Neural-network predictions (not calculations).

Compound, Space group, Case, Method, Remark, Result
"MgPd(110) (Pm3̄m) on BaZrO₃(110) (Pm3̄m), coincidence cell 2", -, -, ML-r2SCAN+rVV10, this method failed a lab check, interface separation energy 1.4 J/m^2
PtCr₂SiN, Cmcm, (011) facet, ML-RPBE, -, "OOH adsorption energy using the revised PBE functional of Hammer, Hansen and Nørskov 2.7 eV"
Im-3m Nb(111) on I41/amd ZrSiO4(110), -, -, ML-r2SCAN+rVV10 with HSE06 band edges, this method failed a lab check, electron Schottky barrier 1.4 eV
Ta₅W₄B₂, Pmmn, (001) facet, ML-DFT (r2SCAN), -, WF 4.4 eV
interface between W(110) and LiGaO₂(010) (β-NaFeO2 type), -, -, ML-r2SCAN+rVV10 with HSE06 band edges, -, electron Schottky barrier 1.1 eV
NaSrFeMo₃O₁₂, Cmc2₁, -, ML-r2SCAN+U, -, predicted E_g 2.9 eV
ZrNbSi, Pnma, (100) facet, ML-DFT (r2SCAN), -, WF 3.6 eV
Li4GaSi, P-3m1, -, ML-DFT (r2SCAN), -, bulk modulus 38 GPa